{"formula": "monoclinic Zn₆Bi₂AsN", "sg": "P2₁/m", "case": "at T = 300 K", "xc": "ML-r²SCAN", "phonon frequency below which 90% of the heat is carried [cm⁻¹]": 126}
{"formula": "tetragonal MnInGaS₄", "sg": "I-4", "xc": "ML-r²SCAN+rVV10 and HSE06", "ν of the strongest IR band [cm⁻¹]": 308}
{"formula": "triclinic C₂₆H₁₆CuY₄O₄", "sg": "P-1", "xc": "ML-r²SCAN+rVV10", "CB1–CB2 separation within the CBM spin channel [eV]": 0.5}
{"formula": "Ba4PdZn3", "sg": "Pmm2", "xc": "ML-r²SCAN", "ħω_p,min [eV]": 1.8}
{"formula": "trigonal Rb₃AgZn₂F₈", "sg": "P-3m1", "xc": "ML-r²SCAN shifted to the HSE06 gap", "estimated energy difference ΔE (absorption onset minus band gap) [eV]": 1.19}
{"formula": "monoclinic Na₄Dy₂SeO₈", "sg": "C2/c", "xc": "ML-HSE06", "electronic polarisability [Å³ per formula unit]": 19}
{"formula": "Ba3Sr2Cu5Si5Pd5", "sg": "R3m", "xc": "ML-r²SCAN+rVV10", "imaginary dielectric function ε2 (interband only) at 5 eV": 5.5}
{"formula": "trigonal U₃NbCu₃Si₂", "sg": "P3m1", "xc": "ML-r²SCAN", "magnitude of the spin polarization at the Fermi level [%]": 1}